# Machine-learning estimates for materials that may not exist

ML-r2SCAN+rVV10 shifted to the HSE06 gap gives LiF (P63/mmc) a refractive index n_c at 589 nm of 1.40.
ML-r2SCAN with HSE06's shift gives W0.78Mg0.22O2.56 glass (remark: a learned potential made the glass; this method failed a lab check) an index of refraction at 633 nm of 1.846.